Learned estimates of DFT results for real and hypothetical materials:

Calculations on amorphous Sn74Mg21Ga5 oxide with ML-r2SCAN+rVV10 (remark: a learned potential made the glass) yield a Young's modulus of 129 GPa. With ML-r²SCAN, we obtain for Nb$_{2}$W$_{2}$O$_{11}$ in C2/m (at 300 kelvin) an isotopically pure lattice thermal conductivity of 5.8 W/(m K). Calculations on Ti$_{5}$Pd$_{3}$ in Imm2 with ML-r²SCAN yield an estimated band gap of 0.00 eV. Calculations on amorphous ZrSrNaZnO$_{x}$ (Zr:Sr:Na:Zn = 43:28:15:14) with ML-r2SCAN+rVV10 (remark: a learned potential made the glass) yield a Young's modulus of 83 GPa.